ML estimates for materials that may not exist

formula, symmetry, method, predicted energy band gap [eV]
Ca12Si12Te6PI23N6, Pm, ML-HSE06, 1.66
AgBO2 (silver metaborate), C2/m, ML-HSE06, 3.12
Na4Br3NO12, Cm, ML-HSE06, 5.17
PtAsGe, P-3, ML-HSE06, 0.05